ML estimates for real and hypothetical materials (not calculations):

crystal, space group, theory, mean electron effective mass [electron masses]
K2VSbSe2S3, #6, ML-r2SCAN+rVV10, 3.5
C16H30Al2S2Se2, P-1, ML-r2SCAN+rVV10, 2.8
Ba2CuB6O12, #143, ML-r2SCAN+U, 26.4
C5H5CuN6O, #14, ML-r2SCAN+rVV10, 5.8
CaAgRhF6, P42nm, ML-r2SCAN meta-GGA, 4.7
pyrochlore Ho2Mn2O7, -, ML-r2SCAN+rVV10, 0.91
Na3TiO3(NH2), #2, ML-r2SCAN meta-GGA, 0.64
ordered Mg0.5Hg0.5S, #8, ML-r2SCAN meta-GGA, 0.200
Na2MgGeS4, #82, "ML-r2SCAN, without spin-orbit coupling, over all directions", 0.83
Sr2Cu3O4F2, I4/mmm, ML-r2SCAN meta-GGA, 1.14
double perovskite Ba2CoMoO6, -, ML-r2SCAN+U, 2.08
KRaP, #189, ML-r2SCAN+rVV10, 0.241
Cs5Lu2Hf3BiO10, P3121, ML-r2SCAN+rVV10, 0.65
Ba5Hf2Al8S21, Pca21, ML-r2SCAN+rVV10, 3.2
KLiSO3·2H2O, #1, ML-r2SCAN meta-GGA, 0.72
MgCd2O3, #36, "ML-HSE06 with spin-orbit coupling where it matters, over all directions", 0.251